# Surrogate-model predictions

[ML-r2SCAN] Mn2Ga2Ge (C2/m): E-modulus = 111 GPa